crystal & space group & system & functional & remark & result \\
\hline
Ca3AlGa2Fe3 & Imma & - & ML-DFT-r2SCAN & - & reflectivity (450 nm) 50 % \\
Hf4Na2Te2O13 & P-1, no. 2 & - & ML-DFT-r2SCAN & - & arithmetic mean of the phonon frequencies 332 cm-1 \\
AuSn2Co6Zr5Y & P63/mmc, no. 194 & - & ML-DFT-r2SCAN & - & D(E_F) 0.53 per eV per atom \\
Sr2Pt4Ga3Sb & P-4m2 & - & ML-DFT-r2SCAN & - & ε_2 at 2 eV excluding the intraband (Drude) term 15 \\
Rh2Pd8V2NbTi2 & F-43m, no. 216 & - & ML-DFT-r2SCAN & - & ρλ 22 ×10⁻¹⁶ Ω m² \\
Gd2IrO5 & I4/m & - & ML-DFT-r2SCAN & - & predicted derivative of the smallest direct gap with respect to ln V 1.1 eV \\
CdSb2O4 & P42/mbc, no. 135 & interstitial O, at the allowed chemical potentials that minimize its formation energy & ML-r²SCAN with HSE06 band edges & further charges may be stable & formation energy in the +2 charge state with the Fermi level at the valence band maximum 0.4 eV \\
Zr3CSe & Cmcm, no. 63 & - & ML-DFT-r2SCAN & - & ε_2 at 0.75 eV excluding the intraband (Drude) term 45 \\
TiN (001)/Si3N4 (10−10) (β-silicon nitride structure) interface & - & - & ML-r²SCAN+rVV10 & - & interfacial separation 2.1 Å \\
ZrPt2Zn & Fm-3m & - & ML-DFT-r2SCAN & - & ε′(633 nm) -5 \\
NaKS4 & I-42d, no. 122 & - & ML-r²SCAN+rVV10 and r²SCAN & - & strongest infrared line wavenumber 304 cm-1 \\
YCr2ZnO6 & R3, no. 146 & - & ML-r²SCAN+U & - & stiffness matrix element C11 328 GPa \\
Zr4VTi4N & I4/m, no. 87 & - & ML-DFT-r2SCAN & - & E(lowest non-FM order) − E(FM) -32 meV per magnetic atom \\
ZnPd2Ba4 & I-42d, no. 122 & - & ML-DFT-r2SCAN & - & width of the photon-energy range with hyperbolic dispersion 0.00 eV \\
IrO2 (100)/La4Ti3O12 (0001) & - & - & ML-r²SCAN+rVV10 with HSE06 band edges & this method failed a lab check & Schottky barrier to the valence band 2.2 eV \\
Ir(001) on B-ended MgB2(10−14) (aluminium diboride structure) & - & - & ML-r²SCAN+rVV10 & - & interfacial separation 1.2 Å \\
Pd3SnCu12Ga3 & R-3, no. 148 & - & ML-DFT-r2SCAN & - & solar absorptance α_s (opaque) 28 % \\
Ag2In2Se3S & C2 & Ir on In's site & ML-DFT-HSE06 & further charges may be stable & (+1/0) charge transition level below the CBM 0.6 eV \\
LiSr3RuO6 & R-3c & at 300 K & ML-DFT-r2SCAN & - & lattice thermal diffusivity α_L 1.1 mm²/s \\
TiCr3Li2S8 & R-3m, no. 166 & - & ML-DFT-r2SCAN & - & modulus of elasticity in tension 72 GPa \\
NbHfErO6 & P21/c, no. 14 & - & ML-DFT-HSE06 & 4f moments left out & net magnetization 0.00 μB per atom \\
Ga2Au2HfY & P63/mmc, no. 194 & - & ML-DFT-r2SCAN & - & D(E_F) 0.44 per eV per atom \\
Rb2SiTeS2 & C2/m, no. 12 & - & ML-r²SCAN+rVV10 shifted to the HSE06 gap & - & predicted E_onset − E_g 0.50 eV \\
FeLiRb3H6 & Cm, no. 8 & - & ML-r²SCAN+rVV10 & - & modulus of elasticity in tension 29 GPa \\